Machine-learning estimates (not first-principles results)

## CuVO3 (space group R-3), Si on V's site
ML-r2SCAN with HSE06 band edges results
remark: further charges may be stable
trap level E$_t$ − E$_v$ (−/0): 0.16 eV